At the ML-r2SCAN+rVV10 level, the (20-1) surface of C6H16Cd2Cl4N2 (space group Cm) (from the bulk band edges) shows an ionization potential of 7.27 eV.
At the ML model of an optimally tuned hybrid with spin-orbit coupling level, La2GaN3 (space group C2/c, monoclinic) shows a predicted VBM–CBM gap of 2.71 eV.
At the ML-r2SCAN+rVV10 with HSE06 band edges level, the P6/mmm yttrium diboride (10-11)/P-3m1 magnesium antimonide (10-11) interface (remark: this method failed a lab check) shows an n-SBH of 0.02 eV.
At the ML-r2SCAN+rVV10 level, C7H5F2NO2 (space group P2_1/m, monoclinic) (at 300 kelvin) shows a κL (isotopically pure) of 1.68 W/(m·K).